# Output of a DFT surrogate for possibly hypothetical materials (not calculations)

- SrAgScTe$_3$ (Cmcm): ML-r2SCAN+SOC conduction spin splitting coefficient α 0.000 eV Å